Surrogate-model predictions for real and hypothetical materials (not calculations).

ML-r2SCAN+rVV10 with HSE06 band edges run on tetragonal Ta3B2(111) contact to cubic AlAs(110) (remark: this method failed a lab check) finished: hole barrier = 1.28 eV
ML-r2SCAN run on Ga2Ca (I4_1/amd) (remark: probably metallic, and in good metals electrons carry most of the heat) finished: minimum lattice thermal conductivity = 0.724 W/(m K)
ML-r2SCAN run on MgB2S6 (Cmce) finished: strongest infrared line = 677 cm-1
ML-r2SCAN run on WMg3O6 (R-3), at 300 K finished: median free path (heat carriers) = 26.6 nm
ML-r2SCAN run on Sr2Zn3Al (P-6m2) (remark: probably metallic, and in good metals electrons carry most of the heat) finished: minimum lattice thermal conductivity = 0.515 W/(m K)
ML-r2SCAN run on epsilon-Co3N, neutral missing N atom, N-rich finished: unrelaxed formation energy = 0.87 eV
ML-r2SCAN run on Np2HfLi2Na4O10 (001) (P2/m) finished: filled surface states above valence top = 0.162 eV
ML-PBEsol run on Bi9VCa12P4 (P3m1) finished: states at Fermi level = 0.271 per eV per atom